Surrogate-model predictions

At the ML-predicted r2SCAN+rVV10 level, Au(001) in contact with BaF2(110) (remark: this method failed a lab check: a work of adhesion's change between two substrates) shows an interface separation energy of 0.4 J m⁻².
According to ML-predicted r2SCAN+rVV10, trigonal Co2AlSi2(11-20) on a cubic Cu3NbSe4(110) substrate (remark: this method failed a lab check: work of separation) has a work of separation per unit area of 1 J m⁻².
At the ML-predicted r2SCAN+rVV10 level, Ca(111) on TiSi2(001) (C54 structure) (remark: this method has passed no lab check, and failed one on pairs that react) shows an interface separation energy of 1.8 J m⁻².
At the ML-predicted r2SCAN+rVV10 level, cubic SrPd2(100) on a C15 HfMo2(110) substrate shows a work of separation per unit area of 3.3 J m⁻².